Surrogate-model predictions

Crystal; Space group; Case; Theory; Remark; Result
YOF; R-3m; Si migration by the interstitial mechanism, rhombohedral, charge +4; ML-estimated r2SCAN; -; migration barrier 2.15 eV
α-Al₂O₃; R-3c; B-Mg pair (B_Al–Mg_Al); estimated HSE06; -; binding energy (positive if they attract) (B_Al(+2) + Mg_Al(0) → B_Al–Mg_Al(+2)) 0.72 eV
4H-SiC; -; Mo-Si pair (Mo_C–Si_C); estimated HSE06; -; binding energy (positive if they attract) (Fermi level at mid-gap) 0.24 eV
InGaZnO₄; P2/m; Al incorporated on the Zn sublattice complexed with a vanadium interstitial defect, ordered mixed crystal; surrogate HSE06; -; binding energy (positive if they attract) (between neutral defects) 0.09 eV
ordered Hf₀.₅Zr₀.₅O₂; Pc; Fe-K pair (Feᵢ–Kᵢ), ordered mixed crystal; estimated HSE06; -; binding energy (positive if they attract) (Fe_i(0) + K_i(+1) → Fe_i–K_i(+1)) 0.19 eV
cubic diamond (C); -; Cd-O pair (Cd_C–Oᵢ); ML-predicted HSE06; shallow levels aren't counted; transition level above valence band (+1/0) 0.88 eV
β-Si₃N₄; -; Ca-Se pair (Ca_Si–Se_N); ML-HSE06; shallow levels aren't counted; transition level above valence band (+1/0) 1.07 eV
AlN; -; C-Ni pair (C_Al–Ni_Al); ML-estimated HSE06; shallow levels aren't counted; transition level above valence band (+1/0) 1.11 eV
rutile GeO₂; P4₂/mnm; Crᵢ diffusion, q=+3; ML-r2SCAN; -; migration barrier 1.49 eV
antiferrodistortive SrTiO₃; -; Fe-Sr pair (Fe_Ti–Sr_Ti); ML-predicted HSE06; shallow levels aren't counted; transition level below conduction band (-1/-3) 2.22 eV
GaN; -; K-Li pair (K_Ga–Liᵢ); surrogate HSE06; shallow levels aren't counted; transition level above valence band (0/-1) 0.93 eV
InP; -; Ga-H pair (Ga_In–Hᵢ); surrogate HSE06; shallow levels aren't counted; transition level above valence band (+1/-1) 1.33 eV